Within ML-r²SCAN, ZnMgH2Cl2 (P4/nmm) is found to have a bulk modulus (K) of 27 GPa.
Co2Ta3HfSi4 (Pmma) was studied in ML-r²SCAN, where its bulk modulus (K) equals 218 GPa.
Within ML-r²SCAN, AuNa2Ba2ClF12 (C2) is found to have a bulk modulus (K) of 35 GPa.
Within ML-r²SCAN, PdAlFe3 (R-3m) is found to have a bulk modulus (K) of 155 GPa.
Ir4ZrC (C2/m) was studied in ML-r²SCAN, where its bulk modulus (K) equals 299 GPa.
Mn8Hf3Sc (R3m) was studied in ML-r²SCAN, where its bulk modulus (K) equals 76 GPa.
Within ML-r²SCAN, Pd15Ir2Mo2NiNb4 (P4/mmm) is found to have a bulk modulus (K) of 222 GPa.
Within ML-r2SCAN+U, Mg2TeO4 (P4122) is found to have a bulk modulus (K) of 93 GPa.